Learned estimates of DFT results for possibly hypothetical materials (not calculations)

[ML-HSE] Sc2MoO6 [Pc]: optical permittivity ε_opt = 4.86
[ML-HSE06, on the structure from r2SCAN+U] SrTiO3 (strontium titanium trioxide) [Pm-3m]: optical permittivity ε_opt = 5.17
[ML-r²SCAN] Pa2BaNa2O7 [I4/mmm]: electronic dielectric permittivity εel (r2SCAN meta-GGA) = 3.71
[ML-HSE] LaSbO4 (lanthanum orthoantimonate) [P21/c]: optical permittivity ε_opt = 3.75
[ML-r²SCAN] LaNaN2H2 [Cm]: electronic dielectric permittivity εel (r2SCAN meta-GGA) = 4.38
[ML-r2SCAN and r2SCAN+rVV10] SrSi7P10 [P1]: optical permittivity ε_opt = 10.1
[ML-PBEsol+U] Cr3Al3Mg4O13 [P312]: optical permittivity ε_opt = 3.89
[ML-HSE] TiSr4N4 [P-1]: optical permittivity ε_opt = 5.49